Surrogate-model predictions

In(101) [I4/mmm] on SmSF(001) [P4/nmm] was studied in ML-predicted r²SCAN+rVV10 (remark: this method failed a lab check: work of separation), where its work of separation equals 0.56 J/m².

Within ML-predicted r²SCAN+rVV10, Cmcm HfGe2(021) on Pm-3m VIr3(100) is found to have a work of separation of 4.25 J/m².

BaMoO4(001) [I41/a] on AgAuF4(100) [I4/mcm] was studied in ML-predicted r²SCAN+rVV10, where its work of separation equals 0.51 J/m².

TiRu(111) [Pm-3m] on FeRh(110) [Pm-3m] was studied in ML-predicted r²SCAN+rVV10, where its work of separation equals 4.06 J/m².

HoRh(110) [Pm-3m] on BaAg5(10-10) [P6/mmm] was studied in ML-predicted r²SCAN+rVV10, where its work of separation equals 1.95 J/m².

P4/mmm NbIr(101) on Pm-3m NbIr3(111) was studied in ML-predicted r²SCAN+rVV10, where its work of separation equals 5.86 J/m².

Within ML-predicted r²SCAN+rVV10, rock salt-structured LiCl(110) covered by In(101) (remark: this method failed a lab check: a work of adhesion's change between two substrates) is found to have a work of separation of 0.31 J/m².

Within ML-predicted r²SCAN+rVV10, P4/mmm BaNb7O9(001) on I41/amd YSi2(001) is found to have a work of separation of 0.97 J/m².

Within ML-predicted r²SCAN+rVV10, Sr3Ti2O7(001) [I4/mmm] on Ga2AsP(100) [P-4m2] [zincblende (110)] is found to have a work of separation of 0.88 J/m².

AgLaOS(001) [P4/nmm] on SrAgP(10-10) [P63/mmc] was studied in ML-predicted r²SCAN+rVV10, where its work of separation equals 1.33 J/m².

Cmce BaB2Se6(001) on Pm-3m PbTiO3(110) was studied in ML-predicted r²SCAN+rVV10, where its work of separation equals 0.5 J/m².

Within ML-predicted r²SCAN+rVV10, Im-3m Nb(111) on P4/nmm BiOCl(001) (remark: this method failed a lab check: work of separation) is found to have a work of separation of 1.1 J/m².

Within ML-predicted r²SCAN+rVV10, Fm-3m Co2MnSi(110) on Cmc21 Ag2GeS3(100) (remark: this method failed a lab check: work of separation) is found to have a work of separation of 1.61 J/m².

Bi(0001) [R-3m] on W(100) [Im-3m] was studied in ML-predicted r²SCAN+rVV10, where its work of separation equals 2.2 J/m².

Within ML-predicted r²SCAN+rVV10, Pd2Ge(10-10) [P-62m] on Ni(111) [Fm-3m] is found to have a work of separation of 3.46 J/m².

Ni2B(101) [I4/mcm] on TiO2(110) [P42/mnm] was studied in ML-predicted r²SCAN+rVV10 (remark: this method failed a lab check: work of separation), where its work of separation equals 1.4 J/m².